Estimates, from a fitted model

compound | ML-estimated formation enthalpy [eV/at.]
Ta3N | -0.74
Dy2Be6Si3O15 | -3.3
Sr12Be17O29 | -3.1
Er6WS12 | -1.9
NiPH3O5 | -1.6
SLi4ClO4 | -2.2
Ca0.8Y0.2F2.26 | -4.3
PtCAg2O | -0.13
ZnLuTe6PO17 | -1.7
CoPO2F2 | -2.4
Lu5Re24 | -0.10
Rh0.8Pb2.2 | -0.14
Zn3GeSe5 | -0.67
MgI2(H2O)6 | -1.1
MoSe2Br12 | -0.37
IGa3 | -0.28
CsNaO | -1.3
MgSnF6 | -3.2
Ag0.28Rb2.72YCl6 | -2.3
LiHI2Cl12 | -0.49
Rb10Ho3Ge2P9 | -0.73
SbF5 (space group Pnma) | -2.3
FeLi | 0.12
Cs4HgBr6 (space group R-3c) | -1.7
K4INO4 | -1.3
La2Ni9Ge | -0.35
CoMn3 | -0.13
MoS3 (space group R3c) | -0.62
OsBr4 | -0.31
SbBO4 (space group I41/amd) | -2.0
Ba3Ni2S5 | -1.6
Zr0.82Sc0.18O1.9259 | -3.8